Task: estimate the ML-r2SCAN+rVV10 result for In₂Bi₃Te₁₅W₅ (space group R3m).
Answer: formation energy per atom -0.1 eV per atom

Task: estimate the ML-r2SCAN result for AlNiPbAu (space group P6̄m2).
Answer: formation energy per atom -0.2 eV per atom